Machine-learning estimates, not calculations

h-BN (P63/mmc), As_B substitution next to Sn at a B site by ML-estimated HSE06 (remark: shallow levels aren't counted) => transition level above valence band (+2/+1) 1.49 eV
InP (F-43m), Mn_In with a neighbouring V_In [+1], zinc-blende by ML-HSE06 => migration enthalpy 2.12 eV
wurtzite AlN, complex of phosphorus at a nitrogen site and titanium in place of one aluminum atom by ML-estimated HSE06 (remark: shallow levels aren't counted) => transition level for 0/-1 relative to the VBM 4.79 eV
HfO2 (Pca21), Li at an interstitial site paired with an extra Cr atom between lattice sites at nearest-neighbour distance by estimated HSE06 (remark: shallow levels aren't counted) => (+1/0) level measured from the valence band maximum 4.76 eV
BeO (P63mc), S_O with a neighbouring V_O in charge state 0, wurtzite by surrogate r2SCAN => migration barrier 5.01 eV
monoclinic ZrO2, one Mn atom in an interstitial position with the V_O defect as its nearest neighbour by ML-estimated HSE06 => complex binding energy for total charge +2 0.88 eV
Si (Fd-3m), vacancy-mediated hafnium diffusion, diamond-cubic, on Si's site, paired with a vacancy of Si, charge -1 by surrogate r2SCAN => migration energy 2.33 eV
β-Ga2O3, nearest-neighbour pair of Ti at a site normally held by Ga and the Ga interstitial by ML-estimated HSE06 => binding energy (positive if they attract) (Ti_Ga(0) + Ga_i(+3) → Ti_Ga–Ga_i(+3)) 0.41 eV
zinc-blende GaAs, Si substituting for As immediately neighbouring Sr occupying one Ga site by estimated HSE06 => E_B (neutral) 0.67 eV
HfZrO4 (Pc), gallium at a hafnium site paired with antimony at a zirconium site, an ordered alloy by ML-HSE06 => binding energy of the +2 complex 0.09 eV
CuAu-I ordered InGaAs2, Be atom at an interstitial site beside a Mg atom occupying a Ga site, an ordered alloy by estimated HSE06 => pair binding energy (Mg_Ga(-1) + Be_i(+2) → Mg_Ga–Be_i(+1)) 0.83 eV
ZrSiO4 (I41/amd), Nb in interstitial configuration in charge state +1, zircon-type by ML-predicted HSE06 => hopping barrier for long-range diffusion 0.63 eV
ZnS, Co interstitial with charge +1, zinc-blende by ML-predicted HSE06 => kinetic barrier to long-range diffusion 0.58 eV
hexagonal GaN, single O interstitial in the first coordination shell of a single C atom replacing Ga by estimated HSE06 (remark: shallow levels aren't counted) => thermodynamic +2/+1 level above the valence band 0.26 eV
β-Si3N4, nearest-neighbor pair of interstitial Li and Be replacing a Si atom by surrogate HSE06 => complex binding energy, Be_Si(-1) + Li_i(+1) → Be_Si–Li_i(0) 1.28 eV
θ-Al2O3, Co in interstitial configuration with charge +2 by ML-predicted r2SCAN => activation energy for migration 0.47 eV
sinoite (Si2N2O), 1NN complex of B at a site normally held by Si with one Ca atom in place of a host Si atom by ML-HSE06 => binding energy (positive if they attract) (B_Si(-1) + Ca_Si(-2) → B_Si–Ca_Si(-3)) -1.07 eV
rhombohedral LaAlO3, Ca at a site normally held by Al as a nearest neighbour of Re substituting for Al by surrogate HSE06 => fixed-charge binding energy (q = 0) 0.28 eV
quartz (SiO₂) (P3₂21), defect pair of a phosphorus-for-silicon substitution and a vanadium interstitial by ML-HSE06 (remark: shallow levels aren't counted) => (+3/+2) CTL above the VBM 2.35 eV
bulk 2H-WS2, empty W lattice site adjacent to one Sc atom in place of a host W atom by estimated HSE06 (remark: shallow levels aren't counted) => E(-2/-3) − E_VBM 1.07 eV
ZnTe (F-43m), one Zr atom in place of a host Zn atom in the first coordination shell of Y occupying one Zn site by ML-predicted HSE06 => defect-pair binding energy for Y_Zn(+1) + Zr_Zn(0) → Y_Zn–Zr_Zn(+1) 0.2 eV
bixbyite In2O3 (Ia-3), Cu_In substitution paired with substitutional P on the In sublattice by surrogate HSE06 => binding energy (positive if they attract) (Cu_In(-2) + P_In(+2) → Cu_In–P_In(0)) 1.87 eV
InGaZnO4 (P2/m), P on the In sublattice directly beside a single La atom replacing Ga, an ordered alloy by ML-estimated HSE06 => binding energy (positive if they attract) (La_Ga(0) + P_In(+2) → La_Ga–P_In(+2)) 0.44 eV
germanium, Cd_Ge-V_Ge pair carrying total charge -1 by estimated r2SCAN => long-range migration barrier 0.97 eV
hafnon (HfSiO4), substitutional Nb on the Hf site next to Al at a site normally held by Si by ML-HSE06 => pair binding energy at total charge +1 0.19 eV
hexagonal La2O3, +2 state of interstitially diffusing Zr by ML-estimated HSE06 => rate-limiting migration barrier 1.44 eV
cuprite Cu2O, Cd-on-Cu substitution next to the C_O substitutional defect by ML-HSE06 => pair binding energy for a Fermi level at the valence band's top 0.5 eV
tetragonal GeO2, complex of N replacing an O atom and Sc substituting for Ge by estimated HSE06 (remark: shallow levels aren't counted) => location of ε(+4/+3) above the valence band edge 0.76 eV
rutile SnO2, Zn on Sn's site next to interstitial Fe by ML-estimated HSE06 (remark: shallow levels aren't counted) => transition level below conduction band (+2/+1) 2.52 eV
2H-MoS2 (P63/mmc), Hf_Mo-Zr_Mo pair by estimated HSE06 => pair binding energy at total charge -1 0.34 eV
orthorhombic NiSi, Sr(Ni) diffusing via V(Ni) by ML-r2SCAN => hopping barrier for long-range diffusion 2.59 eV
4H-SiC (P63mc), C monovacancy next to an interstitial vanadium atom by estimated HSE06 (remark: shallow levels aren't counted) => E(0/1-) - E_VBM 2.51 eV